Compound & Functional & Remark & Result \\
\hline
AlAs0.5625P0.4375/Zn0.4375Cd0.1875Mg0.375S0.625Se0.375 on GaAs(110) & ML-HSE06 + spin-orbit coupling & this method failed a lab check & valence-band offset (AlAs$_{0.5625}$P$_{0.4375}$ minus Zn$_{0.4375}$Cd$_{0.1875}$Mg$_{0.375}$S$_{0.625}$Se$_{0.375}$) 1.07 eV \\
BeO(10$\bar{1}$0) with an Ir(001) overlayer & ML-r²SCAN+rVV10 with HSE06 band edges & - & Φ$_{Bn}$ 5.86 eV \\